crystal	symmetry	method	remark	highest-frequency Γ mode without LO–TO splitting [cm⁻¹]
Na2MgF4	P21/c	ML-r²SCAN	without LO-TO splitting	524
W2C	P-3m1	ML-r²SCAN	without LO-TO splitting	663